Formula, Space group, Theory, Interband ε2 at 2 eV
tetragonal Ca2Y3InSn4, P-4m2, ML-r2SCAN, 17.8
tetragonal Ir2TaGa, P4/mmm, ML-r2SCAN, 19.1